Estimated by a model fitted to DFT

Pm-3m TmMg(100) on P6/mmm YSi2(10-10)
functional: ML-r2SCAN+rVV10
ideal work of separation (W_sep): 2.86 J m-2

film of Mo3B2 (201) on cesium chloride (100)
functional: ML-r2SCAN+rVV10
remark: this method failed a lab check: work of separation
ideal work of separation (W_sep): 0.82 J m-2

platinum (111) on a lanthanum indate (010) (orthorhombic perovskite structure) substrate
functional: ML-r2SCAN+rVV10
remark: this method failed a lab check: a work of adhesion's change between two substrates
separation work: 1.99 J m-2

film of tungsten disilicide (001) on aluminum diboride (10-11)
functional: ML-r2SCAN+rVV10
ideal work of separation (W_sep): 2.48 J m-2

film of niobium disilicide (0001) on nickel monoaluminide (111)
functional: ML-r2SCAN+rVV10
ideal work of separation (W_sep): 3.98 J m-2

Im-3m W(110) on P-4m2 HgCdTe2(112) [zincblende (110)]
functional: ML-r2SCAN+rVV10
remark: this method failed a lab check: work of separation
ideal work of separation (W_sep): 2.11 J m-2

rhenium (0001) on an alumina (11−20) (corundum structure) substrate
functional: ML-r2SCAN+rVV10
remark: this method failed a lab check: a work of adhesion's change between two substrates
separation work: 1.59 J m-2

film of lead telluride (100) on aluminum tantalate (010)
functional: ML-r2SCAN+rVV10
ideal work of separation (W_sep): 0.79 J m-2

P63/mmc NiAs(10-11) on Pnma LaYO3(001)
functional: ML-r2SCAN+rVV10
remark: this method failed a lab check: work of separation
ideal work of separation (W_sep): 1.38 J m-2

Pm-3m VTc(110) on P6/mmm YGa2(0001)
functional: ML-r2SCAN+rVV10
ideal work of separation (W_sep): 3.44 J m-2

film of terbium vanadate (110) on potassium chloride (100)
functional: ML-r2SCAN+rVV10
ideal work of separation (W_sep): 0.35 J m-2

film of HfRu (111) on titanium silicon carbide (0001)
functional: ML-r2SCAN+rVV10
ideal work of separation (W_sep): 4.88 J m-2

film of Ti4O5 (101) on Nb3Se4 (10-10)
functional: ML-r2SCAN+rVV10
ideal work of separation (W_sep): 1.72 J m-2

film of monoclinic gallium oxide (100) on KNdS2 (10-14)
functional: ML-r2SCAN+rVV10
ideal work of separation (W_sep): 0.52 J m-2

Fm-3m ZrC(100) on P-4m2 CdZnTe2(100) [zincblende (110)]
functional: ML-r2SCAN+rVV10
remark: this method failed a lab check: work of separation
ideal work of separation (W_sep): 0.66 J m-2

film of Nb5Se4 (110) on iron platinum (100)
functional: ML-r2SCAN+rVV10
ideal work of separation (W_sep): 2.37 J m-2

film of CoPt (100) on Y5Ge3 (10-10)
functional: ML-r2SCAN+rVV10
ideal work of separation (W_sep): 3.67 J m-2

film of BaCu4S3 (011) on KYS2 (10-14)
functional: ML-r2SCAN+rVV10
ideal work of separation (W_sep): 0.85 J m-2

film of LiPb (11-20) on zirconium disilicide (021)
functional: ML-r2SCAN+rVV10
ideal work of separation (W_sep): 1.22 J m-2

I4/mcm Mo5Si3(100) on R-3m KPrO2(0001)
functional: ML-r2SCAN+rVV10
remark: this method failed a lab check: work of separation
ideal work of separation (W_sep): 0.65 J m-2

film of Hf5Si3 (10-11) on tungsten ditelluride (001)
functional: ML-r2SCAN+rVV10
ideal work of separation (W_sep): 1.26 J m-2

Al3Sc (111) on a Ti-terminated calcium titanate (010) (orthorhombic perovskite structure) substrate
functional: ML-r2SCAN+rVV10
remark: this method failed a lab check: a work of adhesion's change between two substrates
separation work: 1.56 J m-2

film of copper germanide (001) on SrZnF4 (101)
functional: ML-r2SCAN+rVV10
remark: this method failed a lab check: work of separation
ideal work of separation (W_sep): 0.73 J m-2

film of trinickel boride (011) on Hf5Te4 (110)
functional: ML-r2SCAN+rVV10
ideal work of separation (W_sep): 2.47 J m-2

film of Co2MnSi (111) on Ti5Si4 (100)
functional: ML-r2SCAN+rVV10
ideal work of separation (W_sep): 4.58 J m-2

film of zinc telluride (100) on Cu2CdGeTe4 (001)
functional: ML-r2SCAN+rVV10
ideal work of separation (W_sep): 0.71 J m-2

film of NiMnSb (100) on gallium arsenide (100)
functional: ML-r2SCAN+rVV10
remark: this method failed a lab check: work of separation
ideal work of separation (W_sep): 2.57 J m-2

film of Pd7Se4 (010) on Ni5Ge3 (110)
functional: ML-r2SCAN+rVV10
ideal work of separation (W_sep): 2.8 J m-2

sodium (110) on a rhodium silicide (001) (FeSi structure) substrate
functional: ML-r2SCAN+rVV10
remark: this method has passed no lab check, and failed one on pairs that react
separation work: 1.46 J m-2

film of titanium carbide (100) on Pt2Ge (10-10)
functional: ML-r2SCAN+rVV10
ideal work of separation (W_sep): 3.1 J m-2

film of Sb2Te (0001) on lead selenide (100)
functional: ML-r2SCAN+rVV10
remark: this method failed a lab check: work of separation
ideal work of separation (W_sep): 0.32 J m-2

film of palladium diarsenide (110) on potassium aurate (010)
functional: ML-r2SCAN+rVV10
remark: this method failed a lab check: work of separation
ideal work of separation (W_sep): 0.29 J m-2